Calculated results with some random noise added

| formula | space group | case | method | remark | result |
|---|---|---|---|---|---|
| polar orthorhombic HfO2 | Pca21 | first-neighbour pair formed by the Ta_Hf substitutional defect and substitutional Sc on the Hf site | approximate HSE06 | some electrons of Sc_Hf–Ta_Hf(-8) may be the host's own; Sc_Hf–Ta_Hf(-8) may not be converged; some electrons of Ta_Hf(-5) may be the host's own; Ta_Hf(-5) may not be converged | Fermi-level-dependent binding energy at the conduction band's bottom -0.38 eV |
| wurtzite GaN | P63mc | F on the N site paired with a Sn atom occupying a Ga site | approximate HSE06 | - | binding energy of the +3 complex -1.08 eV |